Estimated by a model fitted to DFT

formula & method & work of interfacial separation [J/m²] \\
\hline
orthorhombic PbBr₂(001)/tetragonal K₂PdCl₄(100) & ML-estimated r2SCAN+rVV10 & 0.22 \\